{"compound": "Ca2Ti2C3", "space_group": "C2/m", "system": "(201) surface", "method": "ML-r2SCAN meta-GGA", "vacuum work function [eV]": 2.64}